Neural-network predictions for known or invented materials.

When monolayer ZrSe2 on TiN(100) is calculated with ML-r2SCAN+rVV10 with HSE06 band edges (remark: this method failed a lab check), the n-type Schottky barrier height is 0.18 eV.
We ran ML-r2SCAN+rVV10 with HSE06 band edges on single-layer GeS supported on 1T-TaS₂ (remark: this method failed a lab check) and found that its n-type Schottky barrier height is 1.94 eV.